Approximate values from a learned model for possibly hypothetical materials.

Crystal & Symmetry & System & Functional & Remark & Formation energy with the Fermi level at midgap [eV] \\
\hline
Ti₃Ca₂O₈ & C2/m & substitutional niobium on the titanium site, in the growth regime where the defect forms most readily & ML-r2SCAN with HSE06 band edges & further charges may be stable & -0.73 \\
Ag2SnTeS2 & Imm2 & Se on Sn's site, in the growth that favours it most & ML-r2SCAN+rVV10 with HSE06 band edges & further charges may be stable & 1.27 \\
Cr₂Mg₃S₆ & P-31c & interstitial sulfur, in the growth regime where the defect forms most readily & ML-r2SCAN with HSE06 band edges & further charges may be stable & 2.06 \\
Zr₃Sr₂O₈ & C2/m & substitutional lanthanum on the strontium site, in the growth regime where the defect forms most readily & ML-r2SCAN with HSE06 band edges & further charges may be stable & -1.82 \\
Li₂RbBO₃ & Pmmn & vacancy on the lithium sublattice, in the growth regime where the defect forms most readily & ML-r2SCAN with HSE06 band edges & further charges may be stable & -0.35 \\
GaAgSeS & I2₁2₁2₁ & selenium on the sulfur site, in the growth regime where the defect forms most readily & ML-r2SCAN with HSE06 band edges & further charges may be stable & -0.05 \\
Sc₂Se₂S & C2/m & sulfur on the scandium site, in the growth regime where the defect forms most readily & ML-r2SCAN+rVV10 with HSE06 band edges & further charges may be stable & 2.30 \\
W₂Cu₂O₇ & P-1 & substitutional niobium on the tungsten site, in the growth regime where the defect forms most readily & ML-r2SCAN with HSE06 band edges & further charges may be stable & 0.28 \\